| Crystal | Space group | System | Method | Remark | Result |
|---|---|---|---|---|---|
| K4LiBr5 | R-3m | - | ML-r²SCAN+rVV10 | - | me* 0.40 mₑ |
| YSb contact on Si(001), with interfacial Y | - | - | ML-r²SCAN with HSE06 band edges | this method failed a lab check | n-SBH 0.28 eV |
| SrPd2In | Fm-3m | In and Sr on each other's sites, charge: 0 | ML-DFT-r2SCAN | - | total energy change on exchanging the positions of two nearby atoms 0.68 eV |
| Bi2O(SO3)(SO4) | C2/c | - | ML-r²SCAN+rVV10, quasi-harmonic to first order | - | r²SCAN orientation-averaged coefficient of linear thermal expansion at 300 K 17.1 ppm/°C |
| amorphous Ge0.71B0.29O1.067N0.525 | - | - | ML-r²SCAN+rVV10 | a learned potential made the glass | modulus of elasticity 73 GPa |
| CuNi30AlO32 | P4/mmm | neutral O vacancy defect, under oxygen-rich conditions | ML-DFT-r2SCAN | - | formation enthalpy 3.17 eV |
| film of tetragonal TiAl3(001) on orthorhombic LaYO3(100) | - | - | ML-r²SCAN+rVV10 | this method failed a lab check | work of separation W_sep 1.72 J m-2 |
| Li6MgTe4 | Cmcm | - | ML-r²SCAN+rVV10 | - | heat of formation -1.12 eV/atom |
| film of trigonal CaCd2Sb2(0001) on orthorhombic perovskite GdGaO3(001) | - | - | ML-r²SCAN+rVV10 | this method failed a lab check | work of separation W_sep 0.76 J m-2 |
| In2MgSe4 | Fd-3m | - | ML-r²SCAN and r²SCAN+rVV10 | - | ε∞ 7.02 |
| Ge4Se3S | P-1 | H in an interstitial position, in the growth limit that most favours this defect | ML-r²SCAN+rVV10 with HSE06 band edges | further charges may be stable | defect formation energy at mid-gap 1.57 eV |
| Mg5AgZn4 | P4/mmm | - | ML-DFT-r2SCAN | - | estimated energy gap 0.00 eV |
| amorphous Ga25Ge19Si16S40 (at.%) | - | - | ML-r²SCAN+D3 | a learned potential made the glass | estimated band gap Eg excluding band-tail states 1.70 eV |
| 4H-SiC/Sc0.7Mg0.3O0.82N0.35 interface | - | - | ML-r²SCAN with hybrid band edges | a learned potential made the glass; this method failed a lab check | conduction band offset (CBO, Sc0.7Mg0.3O0.82N0.35 relative to 4H-SiC) 0.08 eV |
| Lu2SiO5 | C2/c | - | ML-DFT-r2SCAN | - | heat of formation -3.63 eV/atom |
| SrSi2O5 | C2/c | (100) face | ML-DFT-r2SCAN | - | ionization potential 6.57 eV |
| BaScInWO6 | F-43m | (110) face | ML-DFT-r2SCAN | - | specific surface energy 0.91 J m-2 |
| amorphous Si73P18Y9 oxide | - | - | ML-r²SCAN+rVV10 | a learned potential made the glass | mass density 2.51 g/cc |
| BaSnSi3S9 | P-6c2 | interchange of one Si atom and one Sn atom, charge: 0 | ML-DFT-r2SCAN | - | total energy change on exchanging the positions of two nearby atoms 1.57 eV |
| La2SiO5 | C2/c | C at the O position | ML-r²SCAN with HSE06 band edges | further charges may be stable | donor level (+/0) above Ev 3.04 eV |
| LiSrYS3 | Pnma | - | ML-GW (G0W0 from r²SCAN) | - | estimated energy gap 3.77 eV |
| Ca3Mg7Cu4 | C2/m | (100) face | ML-DFT-r2SCAN | - | work function φ 3.10 eV |
| La7Al2PdRu2 | I4/mmm | (111) surface | ML-RPBE | - | E_ads(O) from RPBE -2.59 eV |
| amorphous (Ta2O5)0.29(HfO2)0.465(SiO2)0.245 | - | - | ML-r²SCAN+rVV10 | a learned potential made the glass | mass density 7.10 g/cc |